# Properties predicted by machine learning for known or invented materials

amorphous La66Al34 oxynitride with 59% N by ML-r2SCAN+rVV10 (remark: a learned potential made the glass) => Young modulus 86 GPa